ML estimates for materials that may not exist (not simulated directly):

When the yttrium aluminum nitride YAl<sub>3</sub>N<sub>4</sub> [P6<sub>3</sub>mc, hexagonal] is calculated with ML-r²SCAN (remark: without LO-TO splitting), the highest-frequency Γ mode without LO–TO splitting is 776 cm⁻¹.
We ran ML-r²SCAN on Al2 As3 Ba1 O11 [P-1, triclinic] (remark: without LO-TO splitting) and found that its highest-frequency Γ mode without LO–TO splitting is 954 cm⁻¹.
When the calcium tin selenide CaSnSe<sub>3</sub> [Pnma, orthorhombic] is calculated with ML-r2SCAN+rVV10 (remark: without LO-TO splitting), the highest-frequency Γ mode without LO–TO splitting is 252 cm⁻¹.
When Eu2 Ge2 O7 [Fd-3m, cubic] is calculated with ML-r²SCAN (remark: without LO-TO splitting), the highest-frequency Γ mode without LO–TO splitting is 733 cm⁻¹.
When As2 Ba2 O9 Te1 [Pmc2<sub>1</sub>, orthorhombic] is calculated with ML-r²SCAN (remark: without LO-TO splitting), the highest-frequency Γ mode without LO–TO splitting is 913 cm⁻¹.
When Bi1 Na1 O5 Si1 [P-1, triclinic] is calculated with ML-r²SCAN (remark: without LO-TO splitting), the highest-frequency Γ mode without LO–TO splitting is 938 cm⁻¹.
When the barium cadmium aluminum phosphide Ba<sub>2</sub>CdAl<sub>2</sub>P<sub>4</sub> [C2/m, monoclinic] is calculated with ML-r2SCAN+rVV10 (remark: without LO-TO splitting), the highest-frequency Γ mode without LO–TO splitting is 429 cm⁻¹.
When ordered CsTe<sub>0.5</sub>S<sub>1.5</sub> [P321, trigonal] is calculated with ML-r2SCAN+rVV10 (remark: without LO-TO splitting), the highest-frequency Γ mode without LO–TO splitting is 389 cm⁻¹.
When the Pd-Ag-Zn compound PdAg<sub>2</sub>Zn [R-3m, rhombohedral] is calculated with ML-r²SCAN (remark: without LO-TO splitting), the highest-frequency Γ mode without LO–TO splitting is 198 cm⁻¹.
When the barium manganese uranium sulfide Ba<sub>3</sub>MnUS<sub>6</sub> [R-3c, rhombohedral] is calculated with ML-r2SCAN+rVV10 (remark: without LO-TO splitting), the highest-frequency Γ mode without LO–TO splitting is 313 cm⁻¹.
When Ba2 Hf7 Hg6 O24 Zr1 [R3, rhombohedral] is calculated with ML-r2SCANh (remark: without LO-TO splitting), the highest-frequency Γ mode without LO–TO splitting is 773 cm⁻¹.
We ran ML-HSE06 on the calcium palladium oxide Ca<sub>4</sub>PdO<sub>5</sub> [I4/m, tetragonal] (remark: without LO-TO splitting) and found that its highest-frequency Γ mode without LO–TO splitting is 524 cm⁻¹.
We ran ML-r2SCAN+U on Br1 Co1 O2 Sr1 [Cmcm, orthorhombic] (remark: without LO-TO splitting) and found that its highest-frequency Γ mode without LO–TO splitting is 673 cm⁻¹.
When As4 Ca3 Cu3 O16 [P2<sub>1</sub>/c, monoclinic] is calculated with ML-r²SCAN (remark: without LO-TO splitting), the highest-frequency Γ mode without LO–TO splitting is 899 cm⁻¹.
We ran ML-r²SCAN on the tin tungsten oxide Sn<sub>3</sub>WO<sub>6</sub> [R3, rhombohedral] (remark: without LO-TO splitting) and found that its highest-frequency Γ mode without LO–TO splitting is 805 cm⁻¹.
When the Ni-Mn compound NiMn<sub>2</sub> [P6<sub>3</sub>/mcm, hexagonal] is calculated with ML-r²SCAN (remark: without LO-TO splitting), the highest-frequency Γ mode without LO–TO splitting is 279 cm⁻¹.